At the ML-r²SCAN level, Y6LiP2 [P-62m] shows a plasma frequency ω_p of 1.76 eV.